# ML estimates for known or invented materials (not calculations)

## As<sub>0.64</sub>Se<sub>0.25</sub>Sb<sub>0.11</sub> glass
ML-HSE06 results
remark: a learned potential made the glass
estimated gap without tail states: 1.7 eV

## Se<sub>0.45</sub>As<sub>0.24</sub>Ge<sub>0.2</sub>Te<sub>0.11</sub> glass
ML-HSE06 results
remark: a learned potential made the glass
estimated gap without tail states: 1.9 eV

## Si<sub>0.65</sub>Sc<sub>0.29</sub>Ta<sub>0.06</sub>O<sub>x</sub> glass
ML-HSE06 results
remark: a learned potential made the glass
estimated gap with tail states: 5.5 eV

## Y<sub>0.57</sub>Sr<sub>0.22</sub>Al<sub>0.21</sub>O<sub>x</sub> glass
ML-HSE06 results
remark: a learned potential made the glass
estimated gap with tail states: 4.8 eV

## silicon yttrium scandium oxynitride glass (Si<sub>0.58</sub>Y<sub>0.3</sub>Sc<sub>0.12</sub>O<sub>0.971</sub>N<sub>0.546</sub>)
ML-HSE06 results
remark: a learned potential made the glass
estimated gap with tail states: 4.4 eV

## silicon strontium scandium oxynitride glass (Si<sub>0.71</sub>Sr<sub>0.17</sub>Sc<sub>0.12</sub>O<sub>1.4</sub>N<sub>0.247</sub>)
ML-r2SCAN results
remark: a learned potential made the glass
estimated gap with tail states: 3.6 eV

## Al<sub>0.9</sub>Ta<sub>0.1</sub>O<sub>x</sub> glass
ML-HSE06 results
remark: a learned potential made the glass
estimated gap with tail states: 5.2 eV

## amorphous Si68Ta29Ti3 oxynitride with 12% N
ML-r2SCAN results
remark: a learned potential made the glass
estimated gap with tail states: 2.8 eV

## Se<sub>0.71</sub>Te<sub>0.13</sub>Si<sub>0.1</sub>Ga<sub>0.06</sub> glass
ML-r2SCAN+D3 results
remark: a learned potential made the glass
estimated gap without tail states: 1.4 eV

## Te<sub>0.71</sub>S<sub>0.16</sub>Ga<sub>0.13</sub> glass
ML-HSE06 results
remark: a learned potential made the glass
estimated gap without tail states: 1.3 eV

## amorphous Al59Si31Ta10 oxide
ML-r2SCAN results
remark: a learned potential made the glass
estimated gap with tail states: 4.1 eV

## Te<sub>0.61</sub>S<sub>0.27</sub>Sb<sub>0.12</sub> glass
ML-HSE06 results
remark: a learned potential made the glass
estimated gap without tail states: 1.3 eV